Machine-learning estimates, not calculations

- alpha-Al2O3 [R-3c], substitutional Ti on the Al site with Sb on the Al sublattice as its nearest neighbour: ML-HSE06 binding energy (positive if they attract) (Sb_Al(0) + Ti_Al(0) → Sb_Al–Ti_Al(0)) 0.4 eV
- α-quartz SiO2 [P3221], Cd substituting for Si next to S replacing an O atom: estimated HSE06 pair binding energy for a Fermi level at mid-gap 1.25 eV
- diamond-cubic Ge [Fd-3m], first-neighbour pair formed by an interstitial O atom and Ga on the Ge sublattice: estimated HSE06 energy lowering upon pairing, Ga_Ge(-1) + O_i(0) → Ga_Ge–O_i(-1) 0.12 eV
- monoclinic ZrO<sub>2</sub>, complex formed by an O interstitial and the vanadium interstitial: surrogate HSE06 complex binding energy (energy released on pairing) for Fermi level in the middle of the gap 1.65 eV
- diamond, O substituting for C and one Ba atom in place of a host C atom side by side: estimated HSE06 binding energy (positive if they attract) (between neutral defects) 6.08 eV
- 2H-WSe2 [P63/mmc], first-neighbour pair formed by substitutional Cl on the Se site and the Co interstitial: estimated HSE06 fixed-charge binding energy for Cl_Se(0) + Co_i(+1) → Cl_Se–Co_i(+1) 0.09 eV
- hexagonal GaN, carbon in place of one nitrogen atom paired with calcium in place of one gallium atom: estimated HSE06 energy gain upon C_N(+1) + Ca_Ga(+1) → C_N–Ca_Ga(+2) 2.18 eV
- zinc-blende ZnTe, nearest-neighbour pair of N at an interstitial site and the As_Te substitutional defect: ML-estimated HSE06 binding energy (Fermi level at mid-gap) -0.15 eV
- monoclinic Ga2O3, complex of a single Na atom replacing Ga and the Mo-on-Ga substitution at nearest-neighbour separation: estimated HSE06 binding energy (Fermi level at the host's own trapped hole's level) 0.31 eV
- 3C-SiC, substitutional O on the C site and the Mg-on-Si substitution side by side: surrogate HSE06 binding energy (positive if they attract) (Mg_Si(-1) + O_C(+2) → Mg_Si–O_C(+1)) 2.73 eV
- zinc-blende GaAs, Cd on the Ga sublattice immediately neighbouring Si occupying one Ga site: ML-HSE06 charge-neutral pair binding energy 1.69 eV
- wurtzite ZnO, Nb_Zn-Mn_i complex: estimated HSE06 binding energy for all-neutral constituents 0.54 eV
- bulk hexagonal BN, N on B's site next to Nb on B's site: surrogate HSE06 stabilization energy of the pair in N_B(-1) + Nb_B(-1) → N_B–Nb_B(-2) 2.47 eV
- bulk 2H-MoS2, Ta_Mo substitutional defect paired with Re occupying one Mo site at nearest-neighbour distance: ML-estimated HSE06 binding energy for E_F pinned at the conduction band's bottom -0.06 eV
- zircon (ZrSiO4), H interstitial with the Na_i defect as its nearest neighbour: ML-HSE06 binding energy of the complex formed via H_i(-1) + Na_i(-1) → H_i–Na_i(-2) 0.07 eV
- rhombohedral LaAlO3, nearest-neighbor pair of interstitial aluminum and the oxygen vacancy: surrogate HSE06 binding energy of the +5 complex -0.72 eV
- bixbyite Y2O3, interstitial Co atom in the first coordination shell of a vacancy left by a missing O atom: ML-HSE06 energy lowering upon pairing, v_O(0) + Co_i(+1) → v_O–Co_i(+1) 0.78 eV
- diamond cubic Si [Fd-3m], pair made of vanadium at an interstitial site and a substitutional Zn impurity: ML-HSE06 hybrid DFT binding energy of the complex (positive means attraction) for Zn<sub>Si</sub><sup>-</sup> + vanadium<sub>i</sub><sup>2+</sup> → (Zn<sub>Si</sub>–vanadium<sub>i</sub>)<sup>+</sup> 1.96 eV
- baddeleyite-type HfO2, Mg occupying one Hf site immediately neighbouring Fe on the Hf sublattice: ML-HSE06 binding energy of the complex formed via Fe_Hf(+1) + Mg_Hf(0) → Fe_Hf–Mg_Hf(+1) 0.54 eV
- hexagonal GeO2, Cd on Ge's site next to Ga on Ge's site: surrogate HSE06 binding energy for E_F pinned at the host's own trapped hole's level 0.59 eV
- anatase titania, defect pair of Li replacing Ti and vanadium in an interstitial position: estimated hybrid DFT (HSE06) binding energy (positive = bound) for (Li(Ti)–vanadium(i))^+2 formed from Li(Ti)^-1 + vanadium(i)^+3 1.29 eV
- In0.5Ga0.5As, with In and Ga in alternate (001) planes (the real alloy is mostly random), C interstitial directly beside Zr on the Ga sublattice: surrogate HSE06 binding energy, neutral complex from neutral partners 0.42 eV
- cubic ZnSe, nearest-neighbour pair of interstitial Co and Sc occupying one Zn site: ML-HSE06 E_B (neutral) 0.27 eV
- MgO [Fm-3m], complex of Cu substituting for Mg and Zn replacing a Mg atom: ML-predicted HSE06 binding energy (positive if they attract) (Cu_Mg(+1) + Zn_Mg(0) → Cu_Mg–Zn_Mg(+1)) 0.23 eV
- Si2N2O [Cmc21], Ga_Si-Mo_Si pair: surrogate HSE06 binding energy of the pair in charge state -2 -0.57 eV
- bixbyite In2O3, Be on In's site next to Zr on In's site: ML-predicted HSE06 binding energy associated with Be_In(-1) + Zr_In(+1) → Be_In–Zr_In(0) 0.52 eV
- zinc-blende InP [F-43m], Zn_In-N_i pair: estimated HSE06 binding energy with pair and constituents neutral 1.33 eV
- HfZrO4 [Pc], Sr on Hf's site next to W on Hf's site, an ordered alloy: ML-HSE06 binding energy of the -5 complex -0.58 eV
- β-Si3N4 [P63/m], C on Si's site next to interstitial Li: ML-estimated HSE06 binding energy (positive if they attract) (Fermi level at the valence band's top) 0.24 eV
- w-AlN, C_i interstitial beside Fe on the Al site: surrogate HSE06 charge-neutral pair binding energy 1.06 eV
- crystalline InGaZnO4, with Ga and Zn ordered in rows, Sn substituting for Zn paired with Ti substituting for Zn: estimated HSE06 binding energy in the neutral charge state -0.21 eV
- zinc-blende SiGe, B on Ge's site next to interstitial N, an ordered alloy: ML-predicted HSE06 binding energy (positive if they attract) (B_Ge(-1) + N_i(+1) → B_Ge–N_i(0)) 1.05 eV